A machine-learned model estimated all of the following values to approximate the stated functional; they are not calculations or measurements. Some random noise has been added.

Within ML-predicted HSE06, the neutral-pair binding energy (positive when the pair is more stable than its separate neutral parts) for Al substituting for Ge as a nearest neighbour of one Mn atom in an interstitial position in germanium comes to 1.4 eV.
Question: For an extra Nb atom between lattice sites trapped by a cluster of two Ge substituted next to a vacancy in Si, what is the interstitial detachment energy (cost of moving the added interstitial far from the cluster, all species neutral) in ML-predicted HSE06? Answer: 2.9 eV.
With the ML-predicted HSE06 functional, the pairwise binding energy for the 1NN complex of an extra vanadium atom between lattice sites with substitutional vanadium on the Ge site in SiGe (F-43m) (remark: all defects neutral) works out to 2.24 eV.
Modelling a complex of an interstitial Cr atom and Ca occupying one Si site at nearest-neighbour separation in SiGe, ordered as zinc blende (the real alloy is random) with ML-predicted HSE06, one finds that the neutral-pair binding energy (positive when the pair is more stable than its separate neutral parts) is 2.2 eV.
We report the ML-predicted HSE06 binding energy (neutral pair relative to its separate neutral parts, positive if bound) for Au occupying one Si site directly beside W on the Si sublattice in silicon as 1.0 eV.
The ML-predicted HSE06 functional places the binding energy for the Se_Ge substitutional defect next to a single S atom replacing Si in SiGe, ordered as zinc blende (the real alloy is random) (remark: all defects neutral) at 2.10 eV.
We consider the Te4V cluster in Si (Fd-3m) after capturing a single Cr interstitial, for which the ML-predicted HSE06 sequential binding energy (energy with which the preformed neutral cluster holds one further neutral interstitial) is about 0.3 eV.
In ML-predicted HSE06, the binding energy (energy released when two neutral defects form a neutral pair) associated with the B_Si substitutional defect paired with substitutional Cu on the Ge site at nearest-neighbour distance in SiGe, ordered as zinc blende (the real alloy is random) is 0.2 eV.
As for one La atom in place of a host Ge atom next to a single Ca atom replacing Ge in germanium, the association energy (energy released on pairing, with all species neutral) with ML-predicted HSE06 comes out at 2.54 eV.
With ML-predicted HSE06, the trapping energy (energy released when the neutral cluster binds one more neutral interstitial) for interstitial Pt trapped by a vacancy with four Mg on neighbouring lattice sites in germanium is about 2.8 eV.
When the dopant-decorated vacancy TeSn3V in silicon is treated with ML-predicted HSE06, the total association energy (energy released when the vacancy and all dopants come together, all species neutral) is about 5.0 eV.
The ML-predicted HSE06 pair stabilization energy (energy saved by combining two neutral defects into a neutral complex) for one Li atom in an interstitial position immediately neighbouring Zn on the Si sublattice in Si is 2.02 eV.
The ML-predicted HSE06 prediction for the binding energy (drop in energy from two distant neutral defects to one neutral pair) of Br substituting for Si next to the Cl_Si substitutional defect in Si is 2.61 eV.
